ML-r2SCAN+rVV10 with HSE06 band edges gives monolayer SnO on ZrC(100) (remark: this method failed a lab check) a Schottky barrier height for electrons of 1.81 eV.
ML-r2SCAN+rVV10 with HSE06 band edges gives Fddd TiGe2(010) on P4/nmm SrHCl(001) (remark: this method failed a lab check) a Schottky barrier height for electrons of 2.19 eV.
ML-RPBE predicts that a (100) slab of lead lanthanum oxide (PbLaO) in #129 has a C adsorption energy (RPBE) of 3.96 eV.
ML-r2SCAN+rVV10 predicts that Tl(0001)/Li3PO4(110) (remark: this method failed a lab check) has a work of separation of 0.29 J/m2.
ML-r²SCAN predicts that a (201) slab of cobalt tin silicide (Co6SnSi) in #123 has a work function of 4.58 eV.
ML-r²SCAN predicts that the Ca-Ag-Sc compound Ca3Ag4Sc2 in #12 has an E_f of -0.20 eV/atom.
ML-HSE06 + SOC predicts that the interface of InAlAs (18.75% In) with In0.3125Al0.6875As0.875Sb0.125 on In0.75Al0.25As0.1875P0.8125(001) (remark: this method failed a lab check) has a valence band offset of In0.1875Al0.8125As with respect to In0.3125Al0.6875As0.875Sb0.125 of -0.27 eV.
ML-r²SCAN predicts that a (001) slab of titanium gallium iron hydride (Ti3GaFe12H3) in #115 has a work function of 4.23 eV.
ML-r²SCAN gives erbium indium nitride (Er2InN3) in #71 (remark: 4f levels left out) a predicted bandgap of 1.54 eV.
ML-r2SCAN with HSE06 band edges predicts that V3Rh on 4H-SiC(0001) (remark: this method failed a lab check) has a Schottky barrier height for electrons of 1.09 eV.
ML-r2SCAN+rVV10 predicts that melt-quenched amorphous Nb-Zr-O (cation ratio Nb:Zr = 60:40) (remark: a learned potential made the glass) has a Young's modulus of 93 GPa.
ML-r²SCAN gives a (100) slab of Co-Ru-Al compound CoRu6Al in #123 a work function of 4.67 eV.
ML-r2SCAN with HSE06 band edges gives a vacant Mo site in BaMoO4 (barium molybdate) in #88 (remark: further charges may be stable) a (-1/0) defect level above the top of the valence band of 3.59 eV.
ML-r2SCAN+rVV10 predicts that C4H2Cl2N4O3 in P21/c has a shear modulus μ of 7.0 GPa.
ML-r²SCAN predicts that Yb3Zn7NiSbP6(201) in #86 has a surface formation energy of 0.75 J/m2.
ML-r2SCAN+rVV10 with HSE06 band edges gives ML PdSe2 in contact with ZrC(100) (remark: this method failed a lab check) a Schottky barrier height for electrons of 0.86 eV.
ML-HSE gives KCsHgSiO4 in #23 a predicted bandgap of 3.80 eV.
ML-HSE06 + SOC gives the interface of GaP with AlAs on GaAs(001) (remark: this method failed a lab check) a conduction band offset of AlAs with respect to GaP of 0.06 eV.
an ML model of a dielectric-dependent hybrid + SOC gives the interface of K0.5Ag0.5TaO3 with SrZr0.25Sn0.75O3 on SrTiO3(001) (remark: this method failed a lab check) a conduction band offset of SrZr0.25Sn0.75O3 with respect to K0.5Ag0.5TaO3 of 1.41 eV.
ML-r²SCAN gives a (11-26) slab of Ca-Lu-Co compound CaLu2Co9 in #166 a work function of 3.50 eV.
ML-r2SCAN with HSE06 band edges predicts that TiSb2 on InGaAs2(001) (remark: this method failed a lab check) has a Schottky barrier height for electrons of -0.10 eV.
ML-r2SCAN+rVV10 gives Ca4SnAs6N2 in #122 a hole eff. mass of 0.97 mₑ.
ML-r²SCAN gives Sc4Tl3Ni3Se3S2 in #7 a ρ(300 K) of 86 micro-ohm cm.
ML-r2SCAN+rVV10 with HSE06 band edges gives monoclinic Y2SiO5(10-1) with a cubic TiC(100) overlayer (remark: this method failed a lab check) a Schottky barrier height for electrons of 2.80 eV.